# A fitted model's guesses for known or invented materials (not calculations)

| formula | symmetry | theory | remark | predicted band gap [eV] |
|---|---|---|---|---|
| Al6In6SbAs11 | P2221 | ML-HSE06 | - | 1.34 |
| cesium lithium aluminum chloride (Cs3LiAl2Cl9) | P-3m1 | ML-HSE06 | - | 0.00 |
| Zn2Ba2GeSi | P4mm | ML-HSE06 | - | 0.00 |
| Li2PbHgF8 | C2/m | ML-DD-r2SCANH with spin-orbit coupling | - | 6.28 |
| Rb2TaOCl5 | I4mm | ML-HSE06 | - | 4.00 |
| strontium aluminum germanide (Sr3Al14Ge7) | Pmn21 | ML-HSE06 | - | 0.00 |
| Li2Zn2S3 | P42/nmc | ML-GW (G0W0@r2SCAN) | - | 4.28 |
| MgRa2Si2O7 | P-421m | ML-DD-RSH-CAM with spin-orbit coupling | - | 8.13 |
| aluminum copper fluoride (Al2CuF6) | P2/m | ML-HSE06 | - | 1.97 |
| gallium oxide (GaO) | P63/mmc | ML-HSE06+D3 | - | 2.55 |
| yttrium vanadium oxide (YV3O9) | Cc | ML-HSE06 | - | 4.19 |
| C27H24FeN2 | P1 | ML-HSE06 | - | 3.62 |
| HfTi3S8 | C2/m | ML-HSE06 | - | 0.90 |
| potassium yttrium indium chloride (K2YInCl6) | P-1 | ML-HSE06 | - | 4.27 |
| Ni3Mn2Cr(GeO4)6 | P1 | ML-HSE06 | - | 1.65 |
| Y3Er5P5S3 | P3 | ML-HSE06 | 4f levels left out | 0.00 |
| SnCdAsP | I212121 | ML-G0W0 with spin-orbit coupling | - | 0.58 |
| wurtz-stannite SnCdLi2S4 | - | ML-HSE06 | - | 3.06 |
| C18H26Cl2N2 | P31m | ML-HSE06 | - | 4.65 |
| Rb4PdAs2S8 | Fmmm | ML-HSE06 | - | 2.60 |
| Ba11C2N10 | P42/mnm | ML-HSE06 | - | 1.25 |
| ErOHSe | P21/c | ML-HSE06 | 4f levels left out | 3.18 |
| cesium cadmium germanide (Cs2Cd3Ge2) | I213 | ML-HSE06 | - | 0.47 |
| Zr2TeO3 | P21/c | an ML model of an optimally tuned hybrid with spin-orbit coupling | - | 1.66 |
| RbYF4 | P3m1 | ML-HSE06 | - | 8.84 |
| intermetallic ThCuSc | F-43m | ML-HSE06 | - | 0.00 |
| Rb6CaAl2Zn6Se8S5 | Cm | ML-HSE06 | - | 3.02 |
| Ag2SrGeS4 | I222 | an ML model of an optimally tuned hybrid | - | 1.71 |
| Sn4CaBa3P4O20 | P-1 | ML-HSE06 | - | 4.04 |
| calcium scandium tantalum nitride (Ca4ScTa3N8) | R-3m | ML-HSE06 | - | 0.00 |
| potassium gallium selenide (KGaSe2) | I4/mcm | ML-HSE06 | - | 2.82 |
| magnesium tin molybdenum oxide (Mg7SnMo16O32) | I-42m | ML-HSE06 | - | 2.16 |